Q: What does ML-r2SCAN give for LiHf2(AsO4)3 in R-3c (at 300 K)?
A: The lattice thermal conductivity without isotope scattering is 1.3 W m-1 K-1.

Task: estimate the ML-r2SCAN result for orthorhombic Cu1 S1 Se1 Si1 in No. 24 (at 300 K).
Answer: lattice thermal conductivity without isotope scattering 4 W m-1 K-1

Task: estimate the ML-r2SCAN result for Ca4La4O11 in Pm (at 300 K).
Answer: lattice thermal conductivity without isotope scattering 1.7 W m-1 K-1

Q: What does ML-r2SCAN give for triclinic C₄H₆CdO₆ in No. 2 (at 300 K)?
A: The lattice thermal conductivity without isotope scattering is 1.8 W m-1 K-1.

Task: estimate the ML-r²SCAN+rVV10 result for rhombohedral Ga4 P4 S1 Zn1 in No. 160.
Answer: average LTC at 300 K excluding isotope scattering, from r2SCAN Boltzmann transport calculations 35 W m-1 K-1

Q: What does ML-r2SCAN give for triclinic F11 Hg2 P1 Sr1 in No. 2 (at 300 K)?
A: The lattice thermal conductivity without isotope scattering is 0.7 W m-1 K-1.

Task: estimate the ML-r²SCAN+U result for monoclinic Co7 Cs7 F34 Mn1 Zr1 in No. 6 (at 300 K).
Answer: lattice thermal conductivity without isotope scattering 0.7 W m-1 K-1

Task: estimate the ML-r2SCAN result for triclinic As6 Cd2 Hg2 Mg1 Si1 Sn1 in No. 2.
Answer: average LTC at 300 K excluding isotope scattering, from r2SCAN Boltzmann transport calculations 0.7 W m-1 K-1

Q: What does ML-r2SCAN give for orthorhombic Cu2 S1 Si1 Te2 in No. 36?
A: The average LTC at 300 K excluding isotope scattering, from r2SCAN Boltzmann transport calculations is 5 W m-1 K-1.

Q: What does ML-r2SCAN give for triclinic C₁₀H₁₂INO₆S in No. 1 (at 300 K)?
A: The lattice thermal conductivity without isotope scattering is 1.2 W m-1 K-1.

Task: estimate the ML-r2SCAN result for monoclinic Al1 Bi1 O3 in No. 14.
Answer: average LTC at 300 K excluding isotope scattering, from r2SCAN Boltzmann transport calculations 2.7 W m-1 K-1

Q: What does ML-r2SCAN give for trigonal Cd1 Na2 O2 in No. 164?
A: The average LTC at 300 K excluding isotope scattering, from r2SCAN Boltzmann transport calculations is 4 W m-1 K-1.

Q: What does ML-r2SCAN give for orthorhombic Bi2 Ca1 O4 in No. 63?
A: The average LTC at 300 K excluding isotope scattering, from r2SCAN Boltzmann transport calculations is 2.4 W m-1 K-1.

Q: What does ML-r2SCAN give for monoclinic Ag1 S2 in No. 9 (temperature: 300)?
A: The average LTC at 300 K excluding isotope scattering, from r2SCAN Boltzmann transport calculations is 0.7 W m-1 K-1.

Q: What does ML-r2SCAN give for monoclinic Ag6 Mg12 S10 Se5 in No. 10?
A: The average LTC at 300 K excluding isotope scattering, from r2SCAN Boltzmann transport calculations is 1.0 W m-1 K-1.

Task: estimate the ML-r²SCAN+D4 result for Al2SiO5 in C2 (temperature: 300).
Answer: average LTC at 300 K excluding isotope scattering, from r2SCAN Boltzmann transport calculations 19 W m-1 K-1

Task: estimate the ML-r2SCAN result for orthorhombic F6 Li3 Tl1 in No. 33 (at 300 K).
Answer: lattice thermal conductivity without isotope scattering 1.3 W m-1 K-1

Q: What does ML-r2SCAN give for Cu3TaO4 in Pc?
A: The average LTC at 300 K excluding isotope scattering, from r2SCAN Boltzmann transport calculations is 1.5 W m-1 K-1.

Task: estimate the ML-r²SCAN+rVV10 result for rhombohedral Br1 H1 Te1 Th1 in No. 160 (at 300 K).
Answer: lattice thermal conductivity without isotope scattering 8 W m-1 K-1

Q: What does ML-r²SCAN+rVV10 give for monoclinic Cs1 Li1 Na1 Sb1 in No. 11 (at 300 K)?
A: The lattice thermal conductivity without isotope scattering is 1.0 W m-1 K-1.

Q: What does ML-r²SCAN+rVV10 give for trigonal Bi4 O15 Te3 in No. 159 (at 300 K)?
A: The lattice thermal conductivity without isotope scattering is 2.2 W m-1 K-1.

Task: estimate the ML-r²SCAN+U result for rhombohedral Ca1 Ge2 Ni1 O6 in No. 146 (at 300 K).
Answer: lattice thermal conductivity without isotope scattering 9 W m-1 K-1

Q: What does ML-r2SCAN give for orthorhombic Cu3 Na1 O2 in No. 72?
A: The average LTC at 300 K excluding isotope scattering, from r2SCAN Boltzmann transport calculations is 4 W m-1 K-1.

Q: What does ML-r²SCAN+rVV10 give for triclinic C₂₈H₂₄N₂S₂ in No. 2 (at 300 K)?
A: The lattice thermal conductivity without isotope scattering is 1.7 W m-1 K-1.